Estimated by a model fitted to DFT

formula & symmetry & case & functional & remark & result \\
\hline
HfZrO4 & Pc & 1NN complex of substitutional Sc on the Hf site with substitutional Ca on the Zr site, an ordered alloy & surrogate HSE06 & - & energy lowering upon pairing, Ca_Zr(0) + Sc_Hf(0) → Ca_Zr–Sc_Hf(0) 0.76 eV \\
zinc-blende CdTe & F-43m & Sn on Cd's site next to interstitial Cl & ML-HSE06 & - & pair binding energy for a Fermi level at the valence band's top -0.3 eV \\
4H-SiC & - & Sb substituting for Si paired with one N atom in place of a host C atom at nearest-neighbour distance & ML-predicted HSE06 & - & fixed-charge binding energy (q = 0) 1.23 eV \\
diamond & - & Se_C-Cr_i complex & estimated HSE06 & - & fixed-charge binding energy (q = +2) 0.52 eV \\
wurtzite AlN & - & Li on Al's site next to P on N's site & ML-HSE06 & - & pair binding energy at total charge +3 5.15 eV \\
In0.5Ga0.5As, with In and Ga in alternate (001) planes (the real alloy is mostly random) & - & Cl_As substitutional defect and Ti occupying one Ga site on neighbouring sites & ML-estimated HSE06 & - & binding energy, neutral complex from neutral partners 0.41 eV \\
rhombohedral LaAlO3 & R-3c & Ca_Al-N_O complex & ML-predicted HSE06 & - & binding energy (attraction positive) for Ca_Al(-1) + N_O(+1) → Ca_Al–N_O(0) 0.65 eV \\
baddeleyite-type HfO2 & - & barium in place of one hafnium atom next to a nitrogen interstitial & ML-predicted HSE06 & - & defect-pair binding energy for Ba_Hf(-1) + N_i(+2) → Ba_Hf–N_i(+1) 1.99 eV \\
zinc-blende ZnS & F-43m & F substituting for S adjacent to Mg on the Zn sublattice & surrogate HSE06 & - & binding energy (positive if they attract) (F_S(+1) + Mg_Zn(0) → F_S–Mg_Zn(+1)) 0.43 eV \\
2H-WS2 & - & La on W's site next to N on S's site & ML-estimated HSE06 & - & binding energy at E_F = the conduction band's bottom -0.52 eV \\
fluorite CeO2 & - & Mn_Ce-Fe_i complex & ML-estimated HSE06 & - & binding energy (positive if they attract) (Mn_Ce(-1) + Fe_i(+1) → Mn_Ce–Fe_i(0)) 1.66 eV \\
HfSiO4 & I41/amd & substitutional In on the Hf sublattice paired with a Mg_Hf substitution & ML-HSE06 & - & binding energy of the -2 complex -0.11 eV \\
zinc-blende GaP & F-43m & substitutional Cd on the Ga site next to F substituting for P & surrogate HSE06 & - & fixed-charge binding energy for Cd_Ga(-1) + F_P(+2) → Cd_Ga–F_P(+1) 1.48 eV \\
alpha-Al2O3 & R-3c & Mo replacing an Al atom paired with Zr replacing an Al atom & ML-predicted HSE06 & - & complex binding energy with E_F at the conduction band's bottom 1.32 eV \\
anatase TiO2 & I41/amd & Te occupying one O site in the first coordination shell of the Ba-on-Ti substitution & ML-predicted HSE06 & - & binding energy (positive if they attract) (Fermi level at mid-gap) 1.33 eV \\
ZrO2 & - & interstitial Zn atom carrying total charge 0, tetragonal & surrogate r2SCAN & - & activation energy for migration 1.44 eV \\
diamond-cubic Ge & Fd-3m & Pd on Ge's site next to interstitial F & ML-predicted HSE06 & - & binding energy (positive if they attract) (Pd_Ge(0) + F_i(-1) → Pd_Ge–F_i(-1)) 0.51 eV \\
cubic GaAs & - & Ga on the As sublattice paired with C at a site normally held by As at nearest-neighbour distance & ML-estimated HSE06 & shallow levels aren't counted & -2/-3 thermodynamic level below the CBM 0.28 eV \\
litharge-type SnO & - & interstitial H atom with La on the Sn sublattice as its nearest neighbour & ML-predicted HSE06 & shallow levels aren't counted & position of the +2/0 level above the VBM 0.12 eV \\
B3 AlAs & - & Ni at an interstitial site complexed with vanadium at an interstitial site & ML-predicted HSE06 hybrid DFT & - & binding energy (positive if they attract) (between neutral defects) 0.43 eV \\
2H-tungsten diselenide & - & complex of B incorporated on the W sublattice and a vanadium interstitial & ML-HSE06 & shallow levels aren't counted & transition level above valence band (0/-1) 0.73 eV \\
rutile SnO2 & P42/mnm & Ga substituting for Sn and C substituting for O side by side & surrogate HSE06 & - & binding energy (positive if they attract) (C_O(+6) + Ga_Sn(-1) → C_O–Ga_Sn(+5)) 3.78 eV \\
zinc-blende InP & F-43m & P vacancy beside substitutional Sr on the In sublattice & surrogate HSE06 & - & complex binding energy, Sr_In(-1) + v_P(+3) → Sr_In–v_P(+2) 1.45 eV \\
α-quartz SiO2 & P3221 & extra, interstitial Cu atom next to a Na atom at an interstitial site & ML-estimated HSE06 & - & energy gain upon Cu_i(-1) + Na_i(-1) → Cu_i–Na_i(-2) -0.01 eV \\